Surrogate-model predictions for possibly hypothetical materials (not simulated directly)

At the ML model of a dielectric-dependent hybrid + spin-orbit coupling level, a LaxBi1−xInO3 (x = 0.5)/CaxPb1−xZrO3 (x = 0.5) heterostructure on a (001) KNbO3 substrate (remark: this method failed a lab check) shows a CBO (Ca0.5Pb0.5ZrO3 relative to La0.5Bi0.5InO3) of 0.55 eV.
At the ML-r2SCAN+rVV10 level, tetragonal HfO2(001) on a trigonal Ge2Sb2Te5(0001) substrate (remark: this method failed a lab check) shows a separation work of 0.30 J m⁻².
According to ML-r2SCAN, Al3Nb3La4Ca3O21 (P21/c, no. 14) has a bulk modulus K of 174 GPa.
At the ML model of a learned potential level, amorphous Si70Al22Ta8 oxide shows a volumetric mass density of 2.67 g/cm^3.
According to ML-r2SCAN+rVV10 with HSE06 band edges, monolayer PdS2 on ZrC(100) (remark: this method failed a lab check) has an n-type Schottky barrier height of 0.53 eV.
At the ML-r2SCAN level, CoRhPt (P3m1) shows a formation energy of -0.03 eV per atom.
According to ML-r2SCAN+rVV10, Ir2NbTa (P4/mmm, no. 123) has a shear modulus G of 125 GPa.
According to ML-r2SCAN, a (100)-oriented Y4Si3 surface (I-43d, no. 220) has a surface energy of 1.34 J m⁻².
According to ML-HSE06 + spin-orbit coupling, a Si/Si0.75Ge0.125Sn0.125 heterostructure on a (001) AlAs0.375P0.625 substrate (remark: this method failed a lab check) has a VBO (Si relative to Si0.75Ge0.125Sn0.125) of -0.44 eV.
At the ML-HSE06 level, the (110) surface of AgScZrS4 (Imma) (from the bulk band edges) shows an ionisation energy of 6.06 eV.
According to an ML model of the study of adsorption in HSE06+D4 (starting from r2SCAN's structures), a (102)-oriented calcium zirconium trioxide surface (Pnma, no. 62) has an energy of adsorption of hydrogen from D4-corrected HSE06 of 0.87 eV.
According to ML-HSE06 + spin-orbit coupling, In0.5625Al0.4375As0.9375P0.0625/InP on GaAs0.375Sb0.625(001) (remark: this method failed a lab check) has a CBO (InP relative to In0.5625Al0.4375As0.9375P0.0625) of -0.15 eV.